Rough figures, taken from calculations and perturbed at random

At the approximate HSE06 level, a vacancy of Si next to interstitial H in α-quartz SiO2 (remark: v_Si–H_i(-3) may not be converged) shows a -2/-3 level below the conduction band minimum of 3.25 eV. At the approximate HSE06 level, a complex of substitutional Sb on the Si sublattice and a Si_i interstitial in diamond cubic Si (Fd-3m) shows a charge transition level (+3/+2) below the conduction band minimum of 0.1 eV.